Estimates, from a fitted model

Table. ML-estimated Debye temperature Θ_D [kelvins].
ErAu4Fe, 190
Mo2CeSi2B, 410
As3K4, 200
SrGa0.75Al0.25Ge, 270
SnCl4, 130
AgLa5In3 (space group P6_3/mcm, hexagonal), 170
Ca2ZnTe0.5Mo0.5O6, 470
Cu2NbZr3, 280
GaSO5H, 480
NiSi13 (space group Fm-3c), 560